Estimated by a model fitted to DFT

estimated r2SCAN+rVV10 run on SmRh(110) grown on TmAu(110) finished: separation work = 2.81 J/m2
estimated r2SCAN+rVV10 run on LaMg3(100) grown on HfW2(100) finished: separation work = 3.36 J/m2
estimated r2SCAN+rVV10 run on NiS(02-21) grown on Ba3SnO(110) finished: separation work = 1.45 J/m2
estimated r2SCAN+rVV10 run on YGa2(11-20) grown on UO3(110) (remark: this method failed a lab check: work of separation) finished: separation work = 1.93 J/m2
estimated r2SCAN+rVV10 run on FePt(001) grown on Ir(100) finished: separation work = 7.35 J/m2
estimated r2SCAN+rVV10 run on PtTe(0001) grown on Ni3Ge(110) finished: separation work = 2.26 J/m2
estimated r2SCAN+rVV10 run on Pm-3m SrTiO3(100) on I41/a SrZnF4(001) finished: separation work = 1.3 J/m2
estimated r2SCAN+rVV10 run on As2S3(010) grown on Ca3SnO(110) finished: separation work = 1.34 J/m2
estimated r2SCAN+rVV10 run on Cr3C(001) grown on CaF2(111) (remark: this method failed a lab check: work of separation) finished: separation work = 0.79 J/m2
estimated r2SCAN+rVV10 run on ZrGe(001) grown on PtAl(111) finished: separation work = 3.34 J/m2
estimated r2SCAN+rVV10 run on Na(110) in contact with Si-ended La2SiO5(010) (remark: this method failed a lab check: a work of adhesion's change between two substrates) finished: ideal work of separation (W_sep) = 0.62 J/m2
estimated r2SCAN+rVV10 run on Fd-3m LaRu2(100) on Cmcm SnSe(010) (remark: this method failed a lab check: work of separation) finished: separation work = 1.72 J/m2
estimated r2SCAN+rVV10 run on Cr3Si(100) grown on BaF2(111) (remark: this method failed a lab check: work of separation) finished: separation work = 0.76 J/m2
estimated r2SCAN+rVV10 run on W2B(211) grown on ZrAl3(001) finished: separation work = 3.99 J/m2
estimated r2SCAN+rVV10 run on NiS(11-20) grown on BaMoO3(110) finished: separation work = 1.41 J/m2
estimated r2SCAN+rVV10 run on NiSb2(010) grown on Ag(111) finished: separation work = 1.4 J/m2
estimated r2SCAN+rVV10 run on Pnma GeS(100) on Fm-3m Cs2PbCl6(111) finished: separation work = 0.29 J/m2
estimated r2SCAN+rVV10 run on Mn5Ge3(10-10) grown on WC(10-10) finished: separation work = 3.2 J/m2
estimated r2SCAN+rVV10 run on Lu(0001) grown on ZrTe5(010) finished: separation work = 1.86 J/m2
estimated r2SCAN+rVV10 run on Sc(0001) on TaN-ended TaN(10−11) (tungsten carbide structure) (remark: this method has passed no lab check, and failed one on pairs that react) finished: ideal work of separation (W_sep) = 4.17 J/m2
estimated r2SCAN+rVV10 run on Li3Sb(111) grown on rhombohedral InSe(0001) finished: separation work = 0.42 J/m2
estimated r2SCAN+rVV10 run on P3221 SiO2(10-11) on R-3m LiCoO2(0001) finished: separation work = 1.17 J/m2
estimated r2SCAN+rVV10 run on MgAu(100) grown on Ir4Si5(10-1) finished: separation work = 2.5 J/m2
estimated r2SCAN+rVV10 run on W2B(101) grown on Ru2Si(100) finished: separation work = 6.12 J/m2
estimated r2SCAN+rVV10 run on P63/mmc Re(0001) on Pnma Co2Si(100) finished: separation work = 5.11 J/m2
estimated r2SCAN+rVV10 run on Pnnm CuSe2(010) on R-3m SnSb2Te4(0001) (remark: this method failed a lab check: work of separation) finished: separation work = 0.31 J/m2
estimated r2SCAN+rVV10 run on P4/mmm FePt(101) on P-3m1 Ge2As2Te5(0001) (remark: this method failed a lab check: work of separation) finished: separation work = 1.36 J/m2
estimated r2SCAN+rVV10 run on R32 Ni3S2(21-31) on P4/nmm LaCuOSe(100) (remark: this method failed a lab check: work of separation) finished: separation work = 1.13 J/m2
estimated r2SCAN+rVV10 run on Fm-3m Cu(100) on P-62m Pt2Ge(10-10) finished: separation work = 3.26 J/m2
estimated r2SCAN+rVV10 run on Pm-3m ScPd3(111) on Pmc21 AlInN2(010) [wurtzite (10-10)] (remark: this method failed a lab check: work of separation) finished: separation work = 2.52 J/m2
estimated r2SCAN+rVV10 run on Pnma BaCO3(001) on Cmcm KCuO2(110) finished: separation work = 0.9 J/m2
estimated r2SCAN+rVV10 run on ScAl3(100) grown on BiSe2(100) (remark: this method failed a lab check: work of separation) finished: separation work = 1.91 J/m2